Estimates for ideal, clean interfaces

According to estimated r2SCAN+rVV10, C2/m Ga4GeO8(20-1) on R-3 MgTiO3(0001) has a W$_{sep}$ of 0.7 J/m^2. According to estimated r2SCAN+rVV10, R-3c MgCO3(10-14) on P42/mnm MgF2(110) has a W$_{sep}$ of 0.53 J/m^2. At the estimated r2SCAN+rVV10 level, copper aluminum oxide (01$\bar{1}$2) [R$\bar{3}$m] covered by iron disilicide (010) [Cmce] shows a W$_{sep}$ of 1.01 J/m^2. At the estimated r2SCAN+rVV10 level, I4/mmm Sr2TiO4(001) on I-42m Ag2ZnSnS4(001) shows a W$_{sep}$ of 0.83 J/m^2. At the estimated r2SCAN+rVV10 level, Pmc21 AlInN2(010) [wurtzite (10-10)] on P63mc AlN(11-20) shows a W$_{sep}$ of 1.76 J/m^2. At the estimated r2SCAN+rVV10 level, pentatitanium trisilicide (10$\bar{1}$1) [P6$_3$/mcm] covered by YGe$_3$ (010) [Cmcm] shows a W$_{sep}$ of 3.37 J/m^2. According to estimated r2SCAN+rVV10, Pnma Ni2Ge(001) on P-421c Pd4Se(100) has a W$_{sep}$ of 3.66 J/m^2. According to estimated r2SCAN+rVV10, Sr$_2$Ru$_3$O$_{10}$ (100) [C2/m] covered by Y$_4$C$_5$ (010) [Pbam] has a W$_{sep}$ of 3.87 J/m^2. According to estimated r2SCAN+rVV10, SrN$_6$ (001) [Fddd] covered by copper antimony disulfide (001) [Pnma] has a W$_{sep}$ of 0.32 J/m^2. At the estimated r2SCAN+rVV10 level, platinum (110) [Fm$\bar{3}$m] covered by trititanium aluminide (0001) [P6$_3$/mmc] shows a W$_{sep}$ of 5.81 J/m^2. At the estimated r2SCAN+rVV10 level, CaCd$_2$Sb$_2$ (0001) [P$\bar{3}$m1] covered by lithium selenide (110) [Fm$\bar{3}$m] shows a W$_{sep}$ of 0.61 J/m^2. According to estimated r2SCAN+rVV10, ThGe (100) [Fm$\bar{3}$m] covered by LaNi$_2$ (111) [Fd$\bar{3}$m] has a W$_{sep}$ of 1.9 J/m^2. At the estimated r2SCAN+rVV10 level, Pm-3m RuAl(100) on I4/mmm SrGa4(112) shows a W$_{sep}$ of 4.16 J/m^2. According to estimated r2SCAN+rVV10, Pm-3m LaCd(100) on P-3m1 Nd2O2Se(01-11) (remark: this method failed a lab check: work of separation) has a W$_{sep}$ of 1.45 J/m^2. At the estimated r2SCAN+rVV10 level, I-42m Cu2ZnSiTe4(001) on Fm-3m LiBr(100) shows a W$_{sep}$ of 0.25 J/m^2. At the estimated r2SCAN+rVV10 level, Fm-3m HfC(100) on Pm-3m ScRh3(110) shows a W$_{sep}$ of 3.2 J/m^2.